Cd15RhS15 (space group Pc, monoclinic) by ML-r²SCAN => shear modulus 17 GPa
interface of In0.5Al0.1875Ga0.3125As with AlAs0.125P0.25Sb0.625 (substrate: InP(001)) by ML-HSE06 with spin–orbit coupling (remark: this method failed a lab check) => electron barrier from the first layer into the second 0.6 eV
Sr3Lu2O6 (101) (space group I4/mmm, tetragonal) by ML-r²SCAN => surface energy 0.8 J/m2
Cs2NaSc3F12 (10-11) (space group R-3m, rhombohedral), from the bulk band edges by ML-HSE => ionization energy 9.7 eV
TmTl(100)/PtGeSe(010) interface by ML-r2SCAN+rVV10 with HSE06 band edges (remark: this method failed a lab check; 4f levels left out) => electron barrier 0.3 eV
orthorhombic Li4SnS4 by ML-HSE => electronic permittivity 4.1
Ni8ZnSn2 (space group Immm, orthorhombic) by ML-r²SCAN => plasma frequency 3.7 eV
Er2O2(CN2) (space group P-3m1) by ML-r²SCAN => mean lattice thermal conductivity with one isotope of each element at 300 K by the Boltzmann equation in r2SCAN 9 W/(m K)
NaTaFe2O6 (space group R3) by ML-r2SCAN+U => formation energy -2.3 eV/atom
Y6Sc2In6Cu3Ni3 (space group R-3m, rhombohedral) by ML-r²SCAN => plasma frequency 2.5 eV
B37Fe46Sb17 glass by ML-r²SCAN (remark: a learned potential made the glass; the modulus is about 15% above a fully relaxed glass's) => Young's modulus 112 GPa
Sr3SnO6 (space group Cmc21) by ML-r²SCAN => estimated band gap 2.3 eV
amorphous Y47Bi37N11Nb5 oxide by ML-r2SCAN with HSE06's shift (remark: a learned potential made the glass; this method failed a lab check) => estimated Tauc gap 3.5 eV
Zn2Co5Cu5P4 (space group C2, monoclinic) by ML-r²SCAN => plasma frequency 2.3 eV
PdAs2(100) grown on MgO(100) by ML-r2SCAN+rVV10 (remark: this method failed a lab check) => work of separation 0.4 J/m²
Al0.38Si0.38Y0.24OxNy glass (N/(N+O) = 0.2) by ML-r2SCAN with HSE06's shift (remark: a learned potential made the glass; this method failed a lab check) => estimated Tauc gap 5.1 eV
ZrBi on top of GaSb(001) by ML-r²SCAN => interface energy 0.3 J/m²
Y5HfN6 (10-1) (space group C2/m, monoclinic) by ML-r²SCAN => surface energy 1.2 J/m2
Zn4Si3SnSb8 (space group I-42d), at 300 K by ML-r2SCAN+rVV10 => isotopically pure lattice thermal conductivity 13 W/(m K)
ZrSe2(0001) grown on hexagonal MoS2(0001) by ML-r2SCAN+rVV10 (remark: this method failed a lab check) => work of separation 0.3 J/m²
TaNbRh2F16 (space group P-3) by ML-r²SCAN => electronic permittivity 3.0
SrRhSc4 (space group P-3m1, trigonal) by ML-r²SCAN => phonon-limited resistivity at 300 K 88 μΩ cm
Zn4Zr3NbSe12 (space group P-31m, trigonal) by ML-r2SCAN+U => shear modulus 19 GPa
CuTi4S8 (space group C2/m, monoclinic), neutral V_S center, S-rich by ML-r²SCAN => formation energy 2.4 eV